Surrogate-model predictions for materials that may not exist

formula & space group & theory & photovoltaic efficiency limit of a 0.5 μm film from direct optical transitions [%] \\
\hline
Cs4SnGeS6 & P21/m & ML-r2SCAN+rVV10 shifted to the HSE06 gap & 0.7 \\
Al2PdI8 & C2/m, monoclinic & ML-r2SCAN+U+rVV10 shifted to the HSE06 gap & 14.2 \\
C6H8ClMnN2 & C2/c & ML-r2SCAN+rVV10 shifted to the HSE06 gap & 0.3 \\
WSe2Te6 & R3, rhombohedral & ML-r2SCAN+rVV10 shifted to the HSE06 gap & 22.4 \\
C12H12F3NO3Te & P1, triclinic & ML-r2SCAN+rVV10 shifted to the HSE06 gap & 0.7 \\
Th(CN2)2 & R-3, rhombohedral & ML-r2SCAN shifted to the HSE06 gap & 0.0 \\
C26H26Ga2Sn4 & P1, triclinic & ML-r2SCAN+rVV10 shifted to the HSE06 gap & 0.1 \\
ordered In2Mo0.5W0.5Br2Cl4 & P-1, triclinic & ML-r2SCAN+rVV10 shifted to the HSE06 gap & 25.1 \\
Ba2CrPaO6 & Fm-3m, cubic & ML-r2SCAN+U shifted to the HSE06 gap & 0.0 \\
RaWF6 & C2/m, monoclinic & ML-r2SCAN+U shifted to the HSE06 gap & 0.4 \\
copper(II) diphosphate & C2/m, monoclinic & ML-r2SCAN shifted to the HSE06 gap & 0.0 \\
Y2HgSe4 & Cc, monoclinic & ML-r2SCAN shifted to the HSE06 gap & 18.8 \\
Sr3Mg2Sb2O6 & P21, monoclinic & ML-r2SCAN+rVV10 shifted to the HSE06 gap & 15.4 \\
double perovskite Sr2LuReO6 & - & ML-r2SCAN shifted to the HSE06 gap & 23.2 \\
CsAlPH & Cm & ML-r2SCAN shifted to the HSE06 gap & 2.2 \\
aluminium trifluoride & C2/c, monoclinic & ML-r2SCAN shifted to the HSE06 gap & 0.0 \\